Estimates from a network trained on simulations for real and hypothetical materials (not simulated directly).

formula & space group & theory & compression modulus [GPa] \\
\hline
TaAlSi4Ge & P-6 & ML-r2SCAN meta-GGA & 116 \\
Zn$_{11}$InGa & C2/m, monoclinic & ML-r2SCAN meta-GGA & 74 \\
TaNi$_2$C$_2$ & P$\bar{3}$m1, trigonal & ML-r2SCAN meta-GGA & 267 \\
Sc$_3$AsO$_6$ & Pbca, orthorhombic & ML-r²SCAN+rVV10 & 137 \\
K$_3$Ag$_2$ & C2/c, monoclinic & ML-r2SCAN meta-GGA & 11.3 \\
In$_2$Co$_3$HgTe$_7$ & R$\bar{3}$, rhombohedral & ML-r2SCAN meta-GGA & 44.1 \\
Mn$_3$Ag$_2$Si$_4$ & C2, monoclinic & ML-r2SCAN meta-GGA & 107 \\
Rh2Ir7Pt & P4bm & ML-r2SCAN meta-GGA & 349 \\
Mn$_5$Al$_3$O & P6$_3$/mcm, hexagonal & ML-GGA-PBEsol & 175 \\
SrGeAs & P4/nmm & ML-r²SCAN+rVV10 & 45.7 \\
Ta$_{32}$O$_{47}$ & C2, monoclinic & ML-r²SCAN+U & 203 \\
Ti$_2$TaCN$_2$ & P4/nmm, tetragonal & ML-r2SCAN meta-GGA & 311 \\